To the reader: each result here is what a machine-learned model estimates the named functional would give, not a calculation or measurement. Some random noise has been added.

Within estimated r2SCAN+rVV10, the interfacial work of separation (both surfaces relaxed, impurity retained by the one that binds it more strongly) for Sn (100) deposited over 8.2 titanium atoms per square nanometre on Mo-terminated CuAl2-structured Mo<sub>2</sub>B (001) (remark: this method has passed no lab check, and failed one on pairs that react) comes to about 3.1 J/m².
With exchange and correlation described by estimated r²SCAN, the work of adhesion (energy per area to part the interface into relaxed surfaces, leaving the impurity where the energy is lower) for the Pd (111)/rock salt-structured TiN (001) boundary decorated with a sheet density of 7.8e14 sulfur atoms per cm² (remark: not checked against measurements) is 0.7 J/m².
In the estimated r²SCAN description of an overlayer of Pt (001) on rutile-structured RuO<sub>2</sub> (100) with a sheet density of 9.6e14 oxygen atoms per cm² at the buried interface (remark: not checked against measurements), the relaxed interfacial work of separation is 1.5 J/m².
Going by estimated r²SCAN, the relaxed separation work for the Cu (001)/rock salt-structured TiN (001) boundary decorated with an amount of sulfur equivalent to 3/4 ML (remark: not checked against measurements) should be 0.7 J/m².
In estimated r2SCAN+rVV10, the relaxed work of separation (impurity left on the energetically preferred surface) associated with the W (110)/rock salt-structured ZrN (001) boundary decorated with 6.0e14 atoms/cm² of chromium (remark: this method has passed no lab check, and failed one on pairs that react) is 4.19 J/m².
Note that the estimated r²SCAN work of separation for the Ag (001)/C40-structured TaSi<sub>2</sub> (11-21) boundary decorated with 1/2 ML of magnesium (remark: not checked against measurements) is 1.8 J/m².
